Estimated by a model fitted to DFT

1. α-Al(110) on tetragonal TmOI(001): ML-estimated r2SCAN+rVV10 (remark: this method failed a lab check: work of separation) work of separation 0.37 J/m²
2. cubic LaZn(110) on PbFCl-type LaSF(001): ML-estimated r2SCAN+rVV10 (remark: this method failed a lab check: work of separation) work of separation 1.11 J/m²
3. tetragonal TaO2(100) on orthorhombic La3TaO7(110): ML-estimated r2SCAN+rVV10 (remark: this method failed a lab check: work of separation) work of separation 1.82 J/m²
4. rhombohedral RbPrSe2(0001) on rhombohedral Bi2Te2Se(0001): ML-estimated r2SCAN+rVV10 work of separation 0.33 J/m²
5. P6/mmm NdGa2(10-11) on F-43m CdS(110): ML-estimated r2SCAN+rVV10 (remark: this method failed a lab check: work of separation) work of separation 1.44 J/m²
6. R-3c Zr3O(0001) on P4/nmm LaOBr(001): ML-estimated r2SCAN+rVV10 (remark: this method failed a lab check: work of separation) work of separation 0.68 J/m²
7. perovskite Ti3AlN(110) on cubic ScAl3(110): ML-estimated r2SCAN+rVV10 work of separation 4.51 J/m²
8. I4/m Nb5Se4(110) on P-6m2 MoP(10-10): ML-estimated r2SCAN+rVV10 work of separation 1.53 J/m²
9. Pb(111) on top of Bi2O3(010): ML-estimated r2SCAN+rVV10 (remark: this method failed a lab check: a work of adhesion's change between two substrates) work of separation 0.45 J/m²
10. SiO2(001) [P4_12_12] on chalcopyrite CuBS2(101): ML-estimated r2SCAN+rVV10 work of separation 1.42 J/m²
11. Pm-3m ScPt(110) on Pm-3m ZrRu(100): ML-estimated r2SCAN+rVV10 work of separation 3.89 J/m²
12. I-4 Zr3Te(110) on Pm-3m CoGa(110): ML-estimated r2SCAN+rVV10 work of separation 3.85 J/m²